Machine-learning estimates, not calculations

compound  system  method  migration barrier [eV]
WC-type tantalum nitride  diffusion of N-site Ru via N vacancies  ML-r2SCAN  5
tetragonal zirconia  interstitial Ga diffusion, charge state +3  ML-estimated HSE06  1.9
rhombohedral lanthanum aluminate  interstitial N diffusion, charge state +5  ML-estimated r2SCAN  1.94
platinum  diffusion of Pt-site vanadium via Pt vacancies  surrogate r2SCAN  1.24